README: all listed values are machine-learned estimates of what the stated method would give and should not be cited as calculations or measurements. Some random noise has been added.

Going by ML-DFT-r2SCAN, the best-site segregation energy (interface minus semiconductor interior) for the Au_i defect at the junction of NiSi2 and SiGe(100) (remark: an idealized interface) should be -2.4 eV.
For a system consisting of C at an interstitial site at the Al2Ti2O7/Si(100) interface (remark: an idealized interface; a learned potential made the glass), the ML-DFT-r2SCAN dopant segregation energy (positive if the dopant prefers the semiconductor interior to every interface site) is -1.2 eV.
The ML-DFT-r2SCAN prediction for the dopant segregation energy (best interface site relative to the semiconductor interior, negative if the interface is preferred) of the Ta3Au (relaxed from COD 1510309)/Si(110) interface with one W atom in an interstitial position (remark: an idealized interface) is -3.66 eV.
Result for Bi on the Ge sublattice at the plane of contact between RhSi (FeSi type) and Ge(110) (remark: an idealized interface), ML-DFT-r2SCAN level, interface segregation energy (lowest-energy interface site minus semiconductor bulk site): -1.73 eV.
Entry for an extra Sc atom between lattice sites at the Si(100) face beneath a layer of ScNiGa2 (remark: an idealized interface): ML-DFT-r2SCAN interface segregation energy (referenced to the dopant inside the semiconductor, negative if the best interface site attracts it) = about -2.4 eV.
When Mn at an interstitial site at the interface of Ge(111) with an overlayer of VSi2 (remark: an idealized interface) is treated with ML-DFT-r2SCAN, the interfacial segregation energy is -3.55 eV.
With the ML-DFT-r2SCAN functional, the interfacial segregation energy for the Al0.6Si0.4O1.7/Si(100) heterointerface hosting the Sc_i defect (remark: an idealized interface; a learned potential made the glass) works out to -2.30 eV.
System: the C-on-Si substitution at an interface site in the YSb/Si(100) stack (remark: an idealized interface); functional: ML-DFT-r2SCAN; interfacial segregation energy (energy at the preferred interface site, taking the semiconductor interior as zero): -0.7 eV.
Modelling the Pt_i defect in the interfacial region of Mo/Ge(111) (remark: an idealized interface) with ML-DFT-r2SCAN, one finds that the interfacial segregation energy is about -3.2 eV.
For the segregation energy per atom (most stable interface position minus a position inside the semiconductor) for RhBi (relaxed from COD 9008914) on Si(100) with the Na interstitial at the interface (remark: an idealized interface), the ML-DFT-r2SCAN value is -2.24 eV.
If ML-DFT-r2SCAN is used for Sn on a host lattice site at the interface that SiGe(100) forms with Gd3Si5 (AlB2 type with ordered vacancies) (remark: an idealized interface), the resulting interface segregation energy (referenced to the dopant inside the semiconductor, negative if the best interface site attracts it) is -0.2 eV.
What does ML-DFT-r2SCAN give for the bulk-to-interface transfer energy (dopant energy at the best interface site minus that in the semiconductor) of Te occupying one Si site at the interface of PtGe on Si(100) (remark: an idealized interface)? -1.35 eV.
